Approximate values from a learned model for real and hypothetical materials (not calculations)

At the ML-r2SCAN+rVV10 level, bilayer CrOBr (remark: this method failed a lab check) shows a work of separation of 0.25 J/m².